Crystal & Space group & Case & Theory & Remark & Result \\
\hline
crystalline Pt3Ni on amorphous ZrO2 with 4.5 O/nm² between them & - & - & ML-r2SCAN meta-GGA & a learned potential made the glass & unrelaxed work of adhesion 2.05 J/m^2 \\
In$_3$NbAs$_4$ & Pm-3m & - & ML-r2SCAN meta-GGA & without LO-TO splitting & highest phonon wavenumber at q = 0 (without LO–TO splitting) 170 1/cm \\
LiZn$_2$GaS$_4$ & I-4 & - & ML-r²SCAN, quasi-harmonic to first order & - & α$_V$/3 at 300 K (r2SCAN) 8.1 ppm/°C \\
In$_2$Bi & P-3m1 & - & ML-DFT (PBEsol) & - & modulus of rigidity 10.9 GPa \\
(010)-oriented Mg$_4$GaAl surface & P-1 & - & ML-r2SCAN meta-GGA & - & E$_{vac}$ − E$_F$ 3.76 eV \\
interface between CuS$_2$ and SiGe(001) & - & - & ML-r2SCAN meta-GGA & - & interfacial energy -0.22 J/m^2 \\
olivine-type Mg$_2$GeS$_4$ & - & nitrogen incorporated on the sulfur sublattice & ML-r²SCAN with HSE06 band edges & further charges may be stable & (0/−) charge transition level above the VBM 0.88 eV \\
(110)-oriented Ni$_{13}$Co$_2$Rh$_5$ surface & I4/mmm & - & ML-r2SCAN meta-GGA & - & γ$_{surf}$ 2.33 J/m^2 \\
(011)-oriented Ti$_2$Ni$_2$Se$_3$S$_3$ surface & Pc & - & an ML model of the study of adsorption in HSE06 (starting from r²SCAN's structures) & - & ΔE_N* (HSE06) 1.36 eV \\
(0001)-oriented Na$_3$Y$_6$ZrAl$_5$S$_{20}$ surface & R-3m & - & ML-r2SCAN meta-GGA & - & γ$_{surf}$ 0.24 J/m^2 \\
Ga$_2$GeO & I-42d & - & ML-r²SCAN+rVV10 & - & r2SCAN-BTE orientationally averaged lattice thermal conductivity at 300 K in the isotopically pure limit 6.6 W/(m K) \\
Y2MgTi2Ga4Ni & Cmcm & - & ML-r2SCAN meta-GGA & - & Drude plasma frequency calculated with r2SCAN 2.18 eV \\
MgZrPt$_2$As$_2$ & I-42d & - & ML-r2SCAN meta-GGA & without LO-TO splitting & highest phonon wavenumber at q = 0 (without LO–TO splitting) 266 1/cm \\
Bi$_2$(SeO$_3$)$_2$(SeO$_4$) & C2/c & nitrogen incorporated on the oxygen sublattice & ML-HSE06 hybrid DFT & further charges may be stable & (0/−) charge transition level above the VBM 1.92 eV \\
TeO2 & P212121 & (010) surface, from the bulk band edges & ML-r²SCAN+rVV10 & - & VBM depth below vacuum 6.50 eV \\
HfZr$_2$N$_4$ & Pnma & - & ML-r2SCAN meta-GGA & - & estimated bandgap 0.54 eV \\
amorphous Te$_{72}$As$_{14}$Se$_{14}$ & - & - & ML-HSE06 hybrid DFT & a learned potential made the glass & estimated E$_g$ (without band tails) 1.26 eV \\
amorphous Si66Sc34 oxide & - & - & an ML model of a learned potential & - & specific mass 2.63 g/cm³ \\
Ca$_2$MnCrO$_6$ & P-1 & neutral chromium vacancy, chromium-rich environment & ML-r²SCAN+U & - & defect formation energy 8.42 eV \\
Mn4GaGe & P4/nmm & (111) surface & ML-r2SCAN meta-GGA & - & E$_{vac}$ − E$_F$ 4.17 eV \\
ZrNb$_2$O$_5$ & P2$_1$/c & - & ML-r²SCAN+rVV10 & - & formation energy from the elements -3.04 eV per atom \\
interface of β-Ga$_{1.75}$In$_{0.25}$O$_3$ with β-Al$_{1.25}$In$_{0.5}$Ga$_{0.25}$O$_3$ grown on β-Al$_{0.25}$Ga$_{1.75}$O$_3$(001) & - & - & an ML model of a dielectric-dependent hybrid+SOC & this method failed a lab check & conduction band discontinuity ΔE$_c$ (positive if higher in β-Al$_{1.25}$In$_{0.5}$Ga$_{0.25}$O$_3$) 0.59 eV \\
interface of In$_{0.5625}$Al$_{0.4375}$As$_{0.5}$Sb$_{0.5}$ with Al$_{0.875}$In$_{0.125}$Sb grown on In$_{0.75}$Al$_{0.25}$As(001) & - & - & ML-HSE06+SOC & this method failed a lab check & conduction band discontinuity ΔE$_c$ (positive if higher in In$_{0.125}$Al$_{0.875}$Sb) 0.34 eV \\
(10-1)-oriented Sr$_3$Ge$_2$P$_2$ surface & P2$_1$/m & - & ML-r²SCAN+rVV10 & - & γ$_{surf}$ 0.68 J/m^2 \\